Output of a DFT surrogate for materials that may not exist (not calculations)

We ran ML-r²SCAN on Zr3Ga2Pt (P63/mmc) and found that its RMS Fermi velocity is 3.15 ×10⁵ m/s.

When rhombohedral Y₃BO₆ (yttrium oxyborate) (R3) is calculated with ML-HSE, the optical birefringence is 0.023.

When hexagonal PtSb (P6₃/mmc) is calculated with ML-r2SCAN+rVV10, the average volume per atom is 20.8 Å³/atom.

When the (10-11) surface of YLuF6 (R-3) is calculated with ML-r²SCAN, the E − E_VBM of occupied surface states is 0.82 eV.

We ran ML-r2SCAN+rVV10 and r2SCAN on monoclinic Tl₄GeTe₄ (Cc) and found that its absolute infrared intensity of the most intense band is 247 km/mol.

When cubic V₃Ni₂Ir₃W₃Au (P4̄3m) is calculated with ML-r²SCAN, the universal elastic anisotropy index is 0.39.

When hexagonal CoP (cobalt monophosphide) (P6₃/mmc) is calculated with ML-r²SCAN, the lowest unscreened intraband plasma energy over electric-field directions is 4.41 eV.

When tetragonal Zr₂Pd₉In (P4̄2m) is calculated with ML-r²SCAN, the interband imaginary permittivity ε″ at 2 eV is 39.5.

We ran ML-r2SCAN+SOC on tetragonal Li₈N₂Se (I4₁md) and found that its Eg (r2SCAN+SOC) is 2.56 eV.

When orthorhombic HoNi₂Si (Cmcm) is calculated with ML-r²SCAN, the density of states at the Fermi level is 0.495 per eV per atom.

We ran ML-r²SCAN on tetragonal CrPd₆Si (P4/mmm) and found that its ΔEf with SOC is -0.31 eV per atom.

When CsSeO3F (P21/c) is calculated with ML-r²SCAN, the effective mass of the electron polaron is 2.27 m0.